Surrogate-model predictions

| formula | symmetry | system | method | remark | result |
|---|---|---|---|---|---|
| ZnO | P63mc | As migration by the vacancy mechanism, wurtzite, on O's site, paired with a vacancy of O, charge +1 | surrogate r2SCAN | - | migration enthalpy 1.84 eV |
| 4H-SiC | - | single Be atom replacing C immediately neighbouring one Cl atom in place of a host C atom | estimated HSE06 | shallow levels aren't counted | ε(+1/0) − E_V 2.54 eV |
| zinc-blende InP | - | first-neighbour pair formed by O at a site normally held by P and Nb at a site normally held by In | ML-HSE06 | shallow levels aren't counted | +1/0 level, VBM-referenced 1.15 eV |
| silicon | - | Al on Si's site next to a vacancy of Si | ML-predicted HSE06 | - | binding energy evaluated at the conduction band's bottom 0.67 eV |
| GaN | P63mc | P hopping via vacancies, wurtzite, on Ga's site, paired with a vacancy of Ga, charge -3 | ML-estimated HSE06 | - | hopping barrier for long-range diffusion 3.24 eV |
| rhombohedral LaAlO3 | R-3c | substitutional boron on the lanthanum sublattice paired with sodium at an aluminum site | ML-predicted HSE06 | shallow levels aren't counted | ε(+3/+2) − E_V 0.06 eV |
| SrTiO3 | - | diffusing Ni interstitials with charge 0, tetragonal | ML-predicted r2SCAN | - | migration energy 1.19 eV |
| sinoite (Si2N2O) | - | one N atom in an interstitial position paired with the Zn-on-Si substitution at nearest-neighbour distance | ML-predicted HSE06 | - | binding energy (positive if they attract) (Fermi level at mid-gap) 0.24 eV |
| cubic BAs | F-43m | Na_B substitution beside beryllium substituting for boron | ML-estimated HSE06 | shallow levels aren't counted | transition level for -2/-3 relative to the VBM 1.65 eV |
| wurtzite AlN | P63mc | nearest-neighbor pair of an Y_Al substitution and Fe in place of one Al atom | estimated HSE06 | shallow levels aren't counted | E(0/-1) − E_VBM 3.32 eV |
| cubic AlAs | - | nearest-neighbor pair of interstitial Fe and Sc in place of one Al atom | estimated HSE06 | - | E_B (neutral) 0.23 eV |
| 2H-MoS2 | - | Na_Mo-V_S complex | ML-predicted HSE06 | shallow levels aren't counted | transition level above valence band (0/-1) 0.14 eV |
| zinc-blende SiGe | F-43m | Ga on Si's site next to interstitial Fe, an ordered alloy | ML-HSE06 | shallow levels aren't counted | transition level above valence band (0/-1) 0.87 eV |
| alpha-quartz GeO2 | - | complex of Ti replacing a Ge atom and the O vacancy | ML-predicted HSE06 | shallow levels aren't counted | transition level above valence band (+2/0) 2.98 eV |
| alpha-quartz SiO2 | - | B on Si's site next to a vacancy of Si | ML-estimated HSE06 | shallow levels aren't counted | 0/-1 ionization level above the VBM 2.63 eV |
| baddeleyite-type HfO2 | - | Te on O's site next to W on Hf's site | ML-predicted HSE06 | - | binding energy (positive if they attract) (Fermi level at mid-gap) 0.82 eV |
| GaP | - | Br on interstitial sites [-1], zinc-blende | estimated HSE06 | - | migration barrier 0.93 eV |
| zinc-blende CdTe | - | In at a site normally held by Cd directly beside an interstitial Ni atom | ML-predicted HSE06 | - | Fermi-level-dependent binding energy at the conduction band's bottom 0.1 eV |
| θ-Al2O3 | - | complex of Ga replacing an Al atom and Na in place of one Al atom | estimated HSE06 | shallow levels aren't counted | thermodynamic charge transition level (+1/0) from the valence band 0.41 eV |
| HfZrO4 | Pc | Ga_Hf-O_i complex, an ordered alloy | estimated HSE06 | shallow levels aren't counted | -1/-3 charge-state transition energy above the VBM 2.46 eV |
| InGaZnO4 | P2/m | Re replacing an In atom paired with interstitial N, an ordered alloy | surrogate HSE06 | - | charge-neutral pair binding energy 1.85 eV |
| bulk hexagonal BN | - | nearest-neighbour configuration of Al at a site normally held by B and one Nb atom in place of a host B atom | surrogate HSE06 | - | pair binding energy at total charge -2 1.17 eV |
| zinc-blende GaSb | - | Na_Ga + V_Ga complex carrying total charge +1 | estimated r2SCAN | - | energy barrier for diffusion (excluding formation) 1.64 eV |
| CuAu-I ordered InGaAs2 | P-4m2 | extra Na atom between lattice sites in the first coordination shell of the Si_In substitutional defect, an ordered alloy | surrogate HSE06 | - | energy gain upon Si_In(+1) + Na_i(+1) → Si_In–Na_i(+2) -0.4 eV |
| beta-Si3N4 | - | nearest-neighbour pair of Ta occupying one Si site and the Al-on-Si substitution | ML-HSE06 | - | binding energy (positive if they attract) (Al_Si(-1) + Ta_Si(0) → Al_Si–Ta_Si(-1)) 0.08 eV |
| cubic diamond (C) | - | nearest-neighbor pair of a Sb_C substitution and B substituting for C | ML-estimated HSE06 | - | stabilization energy of the pair in B_C(-1) + Sb_C(+1) → B_C–Sb_C(0) 0.92 eV |
| bulk 2H-WSe2 | - | Co_i-N_i pair | ML-predicted HSE06 | - | binding energy (positive if they attract) (Co_i(+1) + N_i(-1) → Co_i–N_i(0)) 1.04 eV |
| bixbyite Y2O3 | - | Al atom at an interstitial site in the -1 charge state | ML-predicted HSE06 | - | migration enthalpy 1.51 eV |
| monoclinic ZrO2 | - | Si on O's site next to interstitial O | ML-HSE06 | shallow levels aren't counted | +6/+4 ionization level above the VBM 1.03 eV |
| anatase TiO2 | - | Re_Ti-V_Ti pair | estimated HSE06 | - | energy gain upon Re_Ti(+3) + v_Ti(-4) → Re_Ti–v_Ti(-1) 1.72 eV |
| wurtzite BeO | - | F_O substitution next to a Si_Be substitution | ML-HSE06 | shallow levels aren't counted | location of ε(+1/-1) above the valence band edge 7.02 eV |
| beta-Ga2O3 | C2/m | 1NN complex of one C atom in an interstitial position with interstitial K | ML-predicted HSE06 | shallow levels aren't counted | transition level above valence band (+3/+2) 2.01 eV |